Surrogate-model predictions

ML-predicted r2SCAN+rVV10 gives ScSe(100) deposited on YRh2(100) an interface separation energy of 2.16 J m⁻².